Sr4As0.05Sb0.95PO is characterized by a room-temperature ML-estimated band gap of 1.5 eV.
Cs₂NaTmF₆ [#225] is characterized by an ML-estimated lattice parameter a of 1.030 nm.